Surrogate-model predictions

At the estimated HSE06 level, migration of interstitial Zn in ZrO2 (P21/c) (monoclinic, charge 0) shows a migration enthalpy of 2.13 eV. At the ML-estimated r2SCAN level, diffusing Mo interstitials with charge 0 in GaSb (F-43m) (zinc-blende) shows a migration barrier of 1.16 eV. According to ML-predicted r2SCAN, the -2 state of vacancy-mediated Se_N (V_N partner) in AlN (wurtzite) has a migration enthalpy of 5.1 eV. According to estimated r2SCAN, the Ga_Ge-V_Ge pair with charge -5 in GeO2 (P42/mnm) (rutile) has a migration energy of 2.47 eV. According to ML-predicted r2SCAN, Sb on Ir moving with a neighbouring V_Ir in Ir (fcc) has a diffusion barrier of 2.38 eV. According to ML-r2SCAN, vacancy-mediated P diffusion in BeO (P63mc) (wurtzite, on Be's site, paired with a vacancy of Be, charge -1) has a migration barrier of 2.55 eV. According to ML-predicted HSE06, interstitially diffusing Pt, q = +2 in InP (F-43m) (zinc-blende) has a migration barrier of 1.11 eV. At the surrogate r2SCAN level, mobile interstitial Re [0] in bulk hexagonal BN shows an activation energy for migration of 0.57 eV. According to ML-predicted r2SCAN, S_i [+2] in SiGe (F-43m) (ordered zinc-blende) has a migration barrier of 1.32 eV. At the estimated r2SCAN level, the +3 state of interstitial In in zircon, ZrSiO4 shows a diffusion barrier of 0.37 eV. At the ML-predicted r2SCAN level, F(Te) diffusing via V(Te) in the +1 charge state in CdTe (F-43m) (zinc-blende) shows a migration barrier of 1.63 eV. According to estimated r2SCAN, P migration by the interstitial mechanism in MgO (Fm-3m) (rock-salt, charge +1) has a migration barrier of 1.31 eV. At the surrogate HSE06 level, interstitially diffusing S carrying total charge +2 in Si3N4 (β-phase) shows a migration energy of 0.73 eV. According to ML-predicted r2SCAN, diffusing Bi interstitials in the +3 charge state in ZnO (P63mc) (wurtzite) has a long-range migration barrier of 1.22 eV. At the surrogate r2SCAN level, substitutional As on the O sublattice diffusing with a O vacancy in charge state +1 in HfO2 (Pca21) (polar orthorhombic) shows a migration barrier of 2.04 eV. At the estimated HSE06 level, the 0 state of the Ta interstitial in SiC (3C) shows a long-range migration barrier of 1.66 eV.